Ba3AgB3RhF19 (P21/c) was studied in ML-r²SCAN, where its B/G equals 2.55.
Within ML-r2SCAN+rVV10, Na3Bi (sodium bismuthide) (No. 194) is found to have a B/G of 1.56.
Y8P4Se3 (C2/m) was studied in ML-r²SCAN, where its B/G equals 1.51.
NpThNa2Br9 (No. 87) was studied in ML-r2SCAN+rVV10, where its B/G equals 2.21.